compound, symmetry, method, electron polaron mass [m_e]
Cd3Ni2Te3Mo2O20, "I41/a, no. 88", ML-r2SCAN, 1.56
SiN, "P-3m1, no. 164", ML-r2SCAN, 0.89
NdAlO3, "C2/c, no. 15", ML-r2SCAN, 1.38
Sr6Mg7F26, "Immm, no. 71", ML-r2SCAN, 1.85
Sc4CrCdSi2S8, "Pmn21, no. 31", ML-r2SCAN, 1.33
AgKThSe3, "Cmcm, no. 63", ML-r2SCAN+rVV10 and r2SCAN, 1.77
LiLuGeO4, "Pnma, no. 62", ML-r2SCAN, 0.70
K2Pt3S4, "Fddd, no. 70", ML-r2SCAN, 1.52